Estimates from a network trained on simulations (not simulated directly)

ML-r²SCAN run on CaSc3Rh4 (R-3m) finished: largest principal plasma frequency = 5.18 eV
ML-r²SCAN run on Cs2LiInF6 (Fm-3m) finished: mean LO phonon frequency ωLO = 40.4 meV